# Values estimated by a neural network for real and hypothetical materials (not first-principles results)

According to ML-r²SCAN, Mg4MnNb3O8 (R-3m) has a transport spin polarization Pt of -31 %.
According to ML-r2SCAN+rVV10, Bi6Te3PdPt7 (R-3) has an ε″ (interband, 3 eV) of 14.
At the ML-r2SCAN+rVV10 level, CuInZrOSe₂ (P1̄, no. 2) shows a cohesive energy Ec including the spin-orbit interaction of 4.8 eV/atom.
At the ML-HSE06, of the electrons alone, at long wavelengths level, ScMnMoH₂O₅ (R3̄, no. 148) shows a refraction index of 2.2.
According to ML-r²SCAN, Mg₈Fe₂Ir (C2/m, no. 12) has an ε″ (interband, 1 eV) of 38.
According to ML-r²SCAN, Ba₂Pt₂Sn (C2/c, no. 15) has an ε″ (interband, 1 eV) of 21.
At the ML-r²SCAN level, CoAu₂Sb₈ (Immm, no. 71) shows an elastic tensor component C13 of 52 GPa.
At the ML-r²SCAN level, Zr₂GaNi (P4/mmm, no. 123) shows an ε″ (interband, 1.5 eV) of 23.